Learned estimates of DFT results for real and hypothetical materials:

Compound; Symmetry; System; Functional; Remark; Result
NaBa2OsS6 (sodium barium osmium sulfide); Fm-3m, #225; (110) surface plane; ML-r²SCAN; -; workfunction 4.7 eV
Sc-Pt compound Sc8Pt; I4/mmm, #139; -; ML-r²SCAN; -; incompressibility 63 GPa
Ba5Pt2O9 (barium platinum oxide); P321, #150; Li interstitial; ML-r2SCAN with HSE06 band edges; further charges may be stable; charge-state transition level (0/1+) referenced to the VBM 2.3 eV
TlAgCd2Te4 (thallium silver cadmium telluride); Pmn21, #31; -; ML-HSE; -; predicted energy band gap 0.8 eV
BaSrSeO; I4/mmm, #139; -; ML-r2SCAN+rVV10; -; conduction-band effective mass 0.5 m₀
Sc2NiSb2S7; P21; at 300 K; ML-r²SCAN; -; isotopically pure lattice thermal conductivity 1.9 W/m-K
Ca(P3)2·2H2O; P21/c, #14; -; ML-r2SCAN+rVV10; without LO-TO splitting; maximum zone-center phonon frequency (no LO-TO splitting) 2845 cm-1
Sc-Sr compound Sc3Sr7; Cmmm, #65; -; ML-r²SCAN; -; plasma frequency ω_p 1.5 eV
K3NaZr2Te6 (potassium sodium zirconium telluride); P1, #1; -; ML-HSE; -; predicted energy band gap 1.3 eV
orthorhombic NiB (010)/tetragonal RuIn3 (101) interface; -; -; ML-r2SCAN+rVV10; this method failed a lab check; work of separation 2.3 J/m^2
Ba2SnO3; P21/c; -; ML-r²SCAN; -; low-frequency dielectric constant 18
Hf2FeNiBi2; I-42d; -; ML-r²SCAN; -; low-frequency dielectric constant 33